Fe1 Mo1 Ta1 Ti1 (space group F-43m) / ML-r²SCAN / interband imaginary permittivity ε″ at 5 eV 14.3